Approximate values: calculated results with some random noise added.

Question: For a pair made of a N substitutional on O and a C substitutional on O (N_O–C_O) in low quartz (silicon(IV) oxide) (remark: C_O–N_O(+3) may not be converged; the host may rearrange around C_O–N_O(+3)), what is the transition level below conduction band (+3/+1) in approximate HSE06? Answer: about 6.42 eV.
For the transition level below conduction band (-3/-4) of a silicon–oxygen divacancy (V_Si–V_O) in zircon-type hafnium(IV) silicate (remark: the host may rearrange around v_O–v_Si(-4); v_O–v_Si(-4) may not be converged; v_O–v_Si can rearrange into a lower defect), approximate HSE06 yields about 0.53 eV.
In approximate HSE06, the transition level below conduction band (+1/0) associated with a pair made of a Hf substitutional on Zr and a Ge substitutional on Zr (Hf_Zr–Ge_Zr) in monoclinic zirconium(IV) oxide is about 4.4 eV.
Approximate HSE06 | a pair made of a Ti substitutional on Zr and a Ga substitutional on Zr (Ti_Zr–Ga_Zr) in baddeleyite (zirconium(IV) oxide) (remark: the host may rearrange around Ga_Zr–Ti_Zr(+1); the host may rearrange around Ga_Zr–Ti_Zr(+2)) | transition level below conduction band (+2/+1) | about 5.40 eV
Approximate HSE06 | a pair made of F at an interstitial site and a Mg substitutional on Zn (F_i–Mg_Zn) in indium gallium zinc oxide (InGaZnO4) (P2/m, monoclinic, ordered alloy) (remark: Mg_Zn–F_i(+1) can rearrange into a lower defect; Mg_Zn–F_i can rearrange into a lower defect; the host may rearrange around Mg_Zn–F_i(+1)) | transition level below conduction band (+1/0) | about 2.47 eV
The approximate HSE06 value of the transition level below conduction band (+1/-1) for a pair made of a vacancy on the Te sublattice and an Al substitutional on Zn (V_Te–Al_Zn) in zinc telluride (ZnTe) (remark: the host may rearrange around Al_Zn–v_Te(-1); Al_Zn–v_Te can rearrange into a lower defect) is about 0.6 eV.
Approximate HSE06 transition level below conduction band (0/-1) for a pair made of a vacancy on the Si sublattice and an Al substitutional on Si (V_Si–Al_Si) in 3C-carborundum (remark: Al_Si–v_Si(0) can rearrange into a lower defect; Al_Si–v_Si(-1) can rearrange into a lower defect; Al_Si–v_Si can rearrange into a lower defect): 1.13 eV.
We report the approximate HSE06 transition level below conduction band (+1/0) for a pair made of a vacancy on the N sublattice and a Mg substitutional on Al (V_N–Mg_Al) in aluminium nitride (AlN) as 4.0 eV.
The approximate HSE06 functional places the transition level below conduction band (-2/-3) for a vacancy on the In sublattice (V_In) in indium monophosphide (InP) (remark: v_In can rearrange into a lower defect) at about 0.31 eV.
Here the transition level below conduction band (0/-1) for Ga on Sn's site next to In on Sn's site in rutile SnO2 (P42/mnm) (remark: the host may rearrange around Ga_Sn–In_Sn(0)) is given by approximate HSE06 as 2.2 eV.
According to approximate HSE06, the transition level below conduction band (+2/0) for S on P's site next to S on P's site in zinc-blende GaP (F-43m) (remark: the host may rearrange around S_P–S_P(0)) equals 0.66 eV.
